Machine-learning estimates, not calculations

I-4 ZnAl2Te4(100)/Cmcm BaZnOS(010) junction
functional: ML-predicted r2SCAN+rVV10
separation work: 0.21 J/m^2

Amm2 BaTiO3(010)/F-43m GaP(110) junction
functional: ML-predicted r2SCAN+rVV10
separation work: 1.28 J/m^2

P63/mmc Cd(0001)/Cmc21 Si2N2O(110) junction
functional: ML-predicted r2SCAN+rVV10
remark: this method failed a lab check: work of separation
separation work: 0.95 J/m^2

Fm-3m CoSi2(110)/Pm-3m LaZn(110) junction
functional: ML-predicted r2SCAN+rVV10
separation work: 3.37 J/m^2

R-3 MgPSe3(0001)/R3m MoS2(0001) junction
functional: ML-predicted r2SCAN+rVV10
separation work: 0.27 J/m^2

P63/mmc ZrNi3(0001)/Fm-3m Ca(111) junction
functional: ML-predicted r2SCAN+rVV10
separation work: 2.42 J/m^2

P42/mnm TiO2(100)/I-42d CuAlS2(101) junction
functional: ML-predicted r2SCAN+rVV10
separation work: 0.8 J/m^2

P4/mmm CuAu(101)/F-43m ScNiSb(110) junction
functional: ML-predicted r2SCAN+rVV10
remark: this method failed a lab check: work of separation
separation work: 2.49 J/m^2